Machine-learning estimates, not calculations

estimated r²SCAN+rVV10 gives Pt(001) on a CuAl2-structured Ni2B(101) substrate (remark: this method has passed no lab check, and failed one on pairs that react) a work of separation of 4.34 J/m².